Machine-learning estimates, not calculations

{"compound": "SrTiN2(001)/trigonal silicon nitride (10-10) stack", "method": "ML-estimated r2SCAN+rVV10", "work of interfacial separation [J/m^2]": 2.29}
{"compound": "CdZnTe2(112) [zincblende (110)]/yttrium fluoride (010) stack", "method": "ML-estimated r2SCAN+rVV10", "work of interfacial separation [J/m^2]": 0.3}
{"compound": "niobium tetratelluride (111)/SrSi6N8(010) stack", "method": "ML-estimated r2SCAN+rVV10", "remark": "this method failed a lab check: work of separation", "work of interfacial separation [J/m^2]": 0.91}
{"compound": "R-3m Bi(0001) on P-3m1 Sm2O2S(01-11)", "method": "ML-estimated r2SCAN+rVV10", "remark": "this method failed a lab check: work of separation", "work of interfacial separation [J/m^2]": 0.28}
{"compound": "zirconium disilicide (010)/gadolinium orthogallate (100) stack", "method": "ML-estimated r2SCAN+rVV10", "remark": "this method failed a lab check: work of separation", "work of interfacial separation [J/m^2]": 1.93}
{"compound": "P42/n Hf3Ge(100) on Cmcm HfGe2(010)", "method": "ML-estimated r2SCAN+rVV10", "work of interfacial separation [J/m^2]": 3.57}
{"compound": "tantalum nitride (10-11) (P-62m)/Ir2Si(010) stack", "method": "ML-estimated r2SCAN+rVV10", "work of interfacial separation [J/m^2]": 3.65}
{"compound": "Im-3m Nb(110) on P4/mbm Mo3B2(201)", "method": "ML-estimated r2SCAN+rVV10", "work of interfacial separation [J/m^2]": 4.89}
{"compound": "Nb3Se4(11-20)/ruthenium dioxide (101) stack", "method": "ML-estimated r2SCAN+rVV10", "work of interfacial separation [J/m^2]": 1.03}
{"compound": "niobium carbide (100)/palladium monogermanide (111) stack", "method": "ML-estimated r2SCAN+rVV10", "work of interfacial separation [J/m^2]": 1.73}
{"compound": "nickel antimonide (10-11)/holmium(10-10) stack", "method": "ML-estimated r2SCAN+rVV10", "work of interfacial separation [J/m^2]": 3.32}
{"compound": "Pm-3m ZrIr3(100) on I4/mmm Ba3In2O6(001)", "method": "ML-estimated r2SCAN+rVV10", "remark": "this method failed a lab check: work of separation", "work of interfacial separation [J/m^2]": 1.89}
{"compound": "nickel arsenide (10-10)/scandium(III) telluride (001) stack", "method": "ML-estimated r2SCAN+rVV10", "remark": "this method failed a lab check: work of separation", "work of interfacial separation [J/m^2]": 0.52}
{"compound": "RbLaO2(0001)/silver molybdate (111) stack", "method": "ML-estimated r2SCAN+rVV10", "work of interfacial separation [J/m^2]": 0.52}
{"compound": "silicon ditelluride (10-10)/sodium bromide (110) stack", "method": "ML-estimated r2SCAN+rVV10", "remark": "this method failed a lab check: work of separation", "work of interfacial separation [J/m^2]": 0.14}
{"compound": "thorium monoselenide (100)/lutetium pyrosilicate (010) stack", "method": "ML-estimated r2SCAN+rVV10", "remark": "this method failed a lab check: work of separation", "work of interfacial separation [J/m^2]": 1.4}
{"compound": "P4/mmm TiAl(101) on Pm-3m LaSn3(100)", "method": "ML-estimated r2SCAN+rVV10", "work of interfacial separation [J/m^2]": 2.3}
{"compound": "lanthanum lutetium oxide (100)/NaHoS2(10-14) stack", "method": "ML-estimated r2SCAN+rVV10", "work of interfacial separation [J/m^2]": 1.05}
{"compound": "Pm-3m TiRu(100) on P21 HfZrO4(001) [ferroelectric hafnia (100)]", "method": "ML-estimated r2SCAN+rVV10", "remark": "this method failed a lab check: work of separation", "work of interfacial separation [J/m^2]": 2.61}
{"compound": "P63/mmc Ti2GaC(0001) on P-421c Pd4S(110)", "method": "ML-estimated r2SCAN+rVV10", "work of interfacial separation [J/m^2]": 4.97}
{"compound": "titanium dioxide (100) (P42/mnm)/sodium chloride (100) stack", "method": "ML-estimated r2SCAN+rVV10", "work of interfacial separation [J/m^2]": 0.21}
{"compound": "ZrW2(111)/magnesium metavanadate (001) stack", "method": "ML-estimated r2SCAN+rVV10", "remark": "this method failed a lab check: work of separation", "work of interfacial separation [J/m^2]": 3.46}
{"compound": "BiCuS2(001)/Ba3Nb2O8(01-12) stack", "method": "ML-estimated r2SCAN+rVV10", "work of interfacial separation [J/m^2]": 0.62}
{"compound": "ZrMo2(111)/rhenium(0001) stack", "method": "ML-estimated r2SCAN+rVV10", "work of interfacial separation [J/m^2]": 5.78}
{"compound": "Pm-3m TaIr3(100) on Fd-3m Si(111)", "method": "ML-estimated r2SCAN+rVV10", "remark": "this method failed a lab check: work of separation", "work of interfacial separation [J/m^2]": 4.52}
{"compound": "Pm-3m YMg(100) on P-3c1 Mg4Ta2O9(0001)", "method": "ML-estimated r2SCAN+rVV10", "remark": "this method failed a lab check: work of separation", "work of interfacial separation [J/m^2]": 1.22}
{"compound": "I-42d CuBSe2(101) on I4/mmm Sr3Ti2O7(001)", "method": "ML-estimated r2SCAN+rVV10", "work of interfacial separation [J/m^2]": 0.65}
{"compound": "PdCoO2(0001)/YPd3(111) stack", "method": "ML-estimated r2SCAN+rVV10", "work of interfacial separation [J/m^2]": 4.17}
{"compound": "SrPd2(100)/Hf5Al3N(10-10) stack", "method": "ML-estimated r2SCAN+rVV10", "work of interfacial separation [J/m^2]": 2.94}
{"compound": "YbPd(111)/YZn(111) stack", "method": "ML-estimated r2SCAN+rVV10", "work of interfacial separation [J/m^2]": 3.54}
{"compound": "niobium tetratelluride (110)/calcium sulfate (001) stack", "method": "ML-estimated r2SCAN+rVV10", "remark": "this method failed a lab check: work of separation", "work of interfacial separation [J/m^2]": 0.21}
{"compound": "Ag3Sn(001)/scandium vanadate (110) stack", "method": "ML-estimated r2SCAN+rVV10", "remark": "this method failed a lab check: work of separation", "work of interfacial separation [J/m^2]": 0.47}